Q: What does ML-r2SCAN meta-GGA give for SmY₇Ni₁₆Au₂₄ (space group I4mm, No. 107)?
A: The ρλ along the most favorable axis is 16.5 ×10⁻¹⁶ Ω m².

Q: What does ML-r2SCAN meta-GGA give for Fe₂SeF (space group Imma, No. 74)?
A: The absorption cross section per unit volume of a small sphere in water from 700 to 1350 nm is 4.64 μm²/μm³.

Task: estimate the ML-r2SCAN meta-GGA result for Y₅Rh₂Co (space group I4/mcm, No. 140).
Answer: reflectance at 633 nm 55.9 %

Task: estimate the ML-r2SCAN meta-GGA result for LaNi₄Ru (space group F-43m, No. 216).
Answer: localized surface plasmon resonance quality factor −ε_1/ε_2 at 633 nm 0.19

Q: What does ML-r2SCAN meta-GGA give for Nb₄Ni₃Rh (space group P4/mmm, No. 123)?
A: The RMS Fermi velocity is 4.90 ×10⁵ m/s.

Task: estimate the ML-r2SCAN meta-GGA result for NdNi3GeP3 (space group C2/m) (remark: probably metallic, and in good metals electrons carry most of the heat).
Answer: minimum phonon thermal conductivity 1.08 W m⁻¹ K⁻¹

Q: What does ML-r2SCAN meta-GGA give for Nb5FePb3 (space group P63/mcm)?
A: The N(E_F) with SOC is 0.591 per eV per atom.

Q: What does ML-r2SCAN meta-GGA give for Ca₂V₄AlSi₃ (space group P-4m2, No. 115)?
A: The reflectance at 633 nm is 50.2 %.

Q: What does ML-r2SCAN+rVV10 give for Ge6H4CuN5 (space group P-1)?
A: The rate of change of the band gap with pressure is -35 meV/GPa.

Task: estimate the ML-r2SCAN+rVV10 with HSE06 band edges result for the Sᵢ defect in HfS₂ (space group P-3m1, No. 164) (at the defect's most favorable μ limit) (remark: further charges may be stable).
Answer: formation energy in the +2 charge state with the Fermi level at the valence band maximum 1.21 eV

Task: estimate the ML-r2SCAN meta-GGA result for Y₈AuSe₄S₃ (space group R-3m, No. 166).
Answer: cohesive energy per atom 5.46 eV per atom

Q: What does ML-r2SCAN meta-GGA give for K₃NaZr₂Te₆ (space group C2/m, No. 12)?
A: The highest longitudinal-optic (LO) polar mode frequency is 206 cm-1.